Approximate values from a learned model for materials that may not exist (not first-principles results):

ML-r2SCAN+U+rVV10 run on Ba3NiGe2O8 (P-3m1) finished: effective mass of holes = 5 m_0
an ML model of a calculation of effective masses (r2SCAN on HSE06's structure, without spin-orbit coupling) run on La6Sc2Zn2Se7S7 (P63) finished: direction-averaged hole mass = 0.9 m_0
ML-r2SCAN+rVV10 run on SrLaAgSe2S (Cc) finished: effective mass of holes = 1.1 m_0
ML-r2SCAN run on NaCuF3 (I4/mcm) finished: effective mass of holes = 4 m_0
ML-r2SCAN run on ErY3Ti4Si2O18 (P21) finished: effective mass of holes = 8 m_0
ML-r2SCAN run on Ce2H4O (R-3m) finished: effective mass of holes = 11 m_0
ML-r2SCAN+U run on K2VO(P2O7) (P4bm) finished: effective mass of holes = 12 m_0
ML-r2SCAN+U run on Sc2MnV2CoO8 (P21/m) finished: effective mass of holes = 7 m_0
ML-r2SCAN run on RaSrNb6O18 (P21/c) finished: effective mass of holes = 7 m_0
ML-r2SCAN run on ordered AgIn0.5Ga0.5O2 (R-3m) finished: effective mass of holes = 1.5 m_0
ML-r2SCAN+rVV10 run on C5H6N2O2 (Ibam) finished: effective mass of holes = 5 m_0
ML-r2SCAN+rVV10 run on CsLiGeBr4 (Imma) finished: effective mass of holes = 1.3 m_0
ML-r2SCAN+U+rVV10 run on Be3O(OH)4 (P-3m1) finished: effective mass of holes = 2.6 m_0
ML-r2SCAN run on HgNO3 (R-3c) finished: effective mass of holes = 1.9 m_0
ML-r2SCAN+rVV10, without spin-orbit coupling, averaged at 300 K, over all directions run on MgZn2S3 (Cmc21) finished: direction-averaged hole mass = 1.3 m_0
ML-r2SCAN run on Ra2InPaO6 (P-3m1) finished: effective mass of holes = 1.7 m_0
ML-r2SCAN run on Rb4BaU3O12 (Im-3m) finished: effective mass of holes = 2.2 m_0
ML-r2SCAN+rVV10 run on Ba2Cu2ThSe5 (C2/m) finished: effective mass of holes = 1.0 m_0
ML-r2SCAN run on K2Ti2AuIO9 (P3m1) finished: effective mass of holes = 3.2 m_0
ML-r2SCAN run on AlGe2N3 (P3m1) finished: effective mass of holes = 0.8 m_0
ML-r2SCAN+rVV10 run on K2CdGeCl6 (R3) finished: effective mass of holes = 1.0 m_0
ML-r2SCAN+U run on ZnBaSO5 (C2/c) finished: effective mass of holes = 3.1 m_0
ML-r2SCAN+rVV10 run on Ge2H9NO6P2 (P-1) finished: effective mass of holes = 4 m_0
ML-r2SCAN run on Ba2Cd2P4O15 (C2) finished: effective mass of holes = 7 m_0